Rough figures, taken from calculations and perturbed at random

{"formula": "diamond", "case": "interstitial H and the V_C defect side by side", "xc": "approximate HSE06", "remark": "v_C–H_i(-3) may not be converged", "binding energy evaluated at the conduction band's bottom [eV]": 5.14}
{"formula": "4H-SiC", "case": "F on C's site next to Si on C's site", "xc": "approximate HSE06", "complex binding energy for total charge -1 [eV]": 1.58}
{"formula": "low quartz (SiO2)", "case": "Ge on Si's site next to interstitial H", "xc": "approximate HSE06", "binding energy (Fermi level at the valence band's top) [eV]": 0.26}
{"formula": "rutile SnO2", "sg": "P42/mnm", "case": "Sb on Sn's site next to a vacancy of O", "xc": "approximate HSE06", "charge-conserving binding energy for Sb_Sn(+1) + v_O(+2) → Sb_Sn–v_O(+3) [eV]": -1.06}
{"formula": "InGaZnO4", "sg": "P2/m", "case": "first-neighbour pair formed by Li substituting for Zn and one F atom in place of a host O atom, an ordered alloy", "xc": "approximate HSE06", "binding energy of the neutral pair [eV]": 2.64}
{"formula": "monoclinic ZrO2", "sg": "P21/c", "case": "Si on Zr's site next to Y on Zr's site", "xc": "approximate HSE06", "remark": "the host may rearrange around Si_Zr–Y_Zr(+1)", "binding energy (positive if they attract) (Si_Zr(+1) + Y_Zr(0) → Si_Zr–Y_Zr(+1)) [eV]": 0.42}
{"formula": "hexagonal BN", "case": "Be_B-C_B complex", "xc": "approximate HSE06", "charge-conserving binding energy for Be_B(-1) + C_B(0) → Be_B–C_B(-1) [eV]": 0.47}
{"formula": "wurtzite GaN", "sg": "P63mc", "case": "Cd at a Ga site paired with Cd at a Ga site", "xc": "approximate HSE06", "complex binding energy, Cd_Ga(-1) + Cd_Ga(0) → Cd_Ga–Cd_Ga(-1) [eV]": 0.23}
{"formula": "zinc-blende CdTe", "case": "first-neighbour pair formed by substitutional Na on the Cd site and Ag substituting for Cd", "xc": "approximate HSE06", "binding energy (positive if they attract) (Fermi level at the valence band's top) [eV]": 1.01}
{"formula": "wurtzite ZnO", "sg": "P63mc", "case": "Cl_O-F_O complex", "xc": "approximate HSE06", "binding energy with the Fermi level at the valence band's top [eV]": -0.36}
{"formula": "diamond-cubic Ge", "sg": "Fd-3m", "case": "complex of sulfur on the germanium site and a vacancy on the germanium site", "xc": "approximate HSE06", "energy released by the reaction S_Ge(+2) + v_Ge(-1) → S_Ge–v_Ge(+1) [eV]": 2.07}
{"formula": "diamond cubic Si", "sg": "Fd-3m", "case": "Sn at a site normally held by Si next to a single C interstitial", "xc": "approximate HSE06", "binding energy (positive if they attract) (Sn_Si(0) + C_i(+1) → Sn_Si–C_i(+1)) [eV]": 0.43}
{"formula": "monoclinic HfO2", "case": "Nb-on-Hf substitution paired with the Ca_Hf substitutional defect at nearest-neighbour distance", "xc": "approximate HSE06", "energy lowering upon pairing, Ca_Hf(-2) + Nb_Hf(-1) → Ca_Hf–Nb_Hf(-3) [eV]": -0.39}
{"formula": "bulk 2H-WSe2", "case": "interstitial H atom paired with the V_Se defect at nearest-neighbour distance", "xc": "approximate HSE06", "binding energy of the -1 complex [eV]": 2.34}
{"formula": "monoclinic Ga2O3", "case": "Al-on-Ga substitution in the first coordination shell of substitutional C on the O site", "xc": "approximate HSE06", "binding energy associated with Al_Ga(0) + C_O(-1) → Al_Ga–C_O(-1) [eV]": -0.49}
{"formula": "bixbyite In2O3", "case": "C on the O sublattice and the C-on-O substitution side by side", "xc": "approximate HSE06", "remark": "a level of C_O–C_O may be missing", "binding energy (positive if they attract) (C_O(+2) + C_O(+2) + 2 e⁻ → C_O–C_O(+2)) [eV]": 4.63}
{"formula": "α-Al2O3", "case": "Mg-on-Al substitution paired with a vacancy left by a missing Al atom at nearest-neighbour distance", "xc": "approximate HSE06", "remark": "Mg_Al–v_Al(-4) may not be converged; Mg_Al–v_Al can rearrange into a lower defect; v_Al can rearrange into a lower defect", "binding energy (Fermi level at mid-gap) [eV]": -0.9}
{"formula": "hexagonal La2O3", "case": "Zr on La's site next to a vacancy of O", "xc": "approximate HSE06", "remark": "a level of Zr_La(0) may be missing", "neutral-state association energy [eV]": 0.58}
{"formula": "zinc-blende InP", "sg": "F-43m", "case": "first-neighbour pair formed by a single Se atom replacing P and the P-on-In substitution", "xc": "approximate HSE06", "association energy for P_In(+1) + Se_P(+1) → P_In–Se_P(+2) [eV]": -0.17}
{"formula": "SiGe, ordered as zinc blende (the real alloy is random)", "case": "single C atom replacing Si and Sb substituting for Si side by side", "xc": "approximate HSE06", "remark": "C_Si–Sb_Si(+1) can rearrange into a lower defect; C_Si(0) can rearrange into a lower defect", "binding energy of the complex formed via C_Si(0) + Sb_Si(+1) → C_Si–Sb_Si(+1) [eV]": 0.15}
{"formula": "ZB GaAs", "case": "Sn_Ga-Zn_Ga pair", "xc": "approximate HSE06", "neutral complex dissociation energy [eV]": 1.55}
{"formula": "Hf0.5Zr0.5O2 in hafnia's polar orthorhombic form, with Hf and Zr in alternate (001) planes", "case": "N on O's site next to W on Hf's site", "xc": "approximate HSE06", "remark": "a level of N_O–W_Hf may be missing", "binding energy associated with N_O(+1) + W_Hf(+2) → N_O–W_Hf(+3) [eV]": 0.68}
{"formula": "wurtzite AlN", "case": "Zn atom occupying an Al site paired with a H atom at an interstitial site", "xc": "approximate HSE06", "binding energy (attraction positive) for Zn_Al(0) + H_i(+1) → Zn_Al–H_i(+1) [eV]": 0.41}
{"formula": "bulk 2H-WS2", "case": "single N atom replacing S adjacent to Mo occupying one W site", "xc": "approximate HSE06", "binding energy (positive if they attract) (between neutral defects) [eV]": -0.53}
{"formula": "cubic Sc2O3", "case": "aluminum on the scandium site next to aluminum in place of one scandium atom", "xc": "approximate HSE06", "binding energy (attraction positive) for Al_Sc(0) + Al_Sc(+1) → Al_Sc–Al_Sc(+1) [eV]": 0.38}
{"formula": "2H-MoS2", "case": "P at a S site paired with P substituting for S", "xc": "approximate HSE06", "remark": "P_S–P_S(-2) has its parts in two layers", "binding energy when E_F lies at the conduction band's bottom [eV]": -0.09}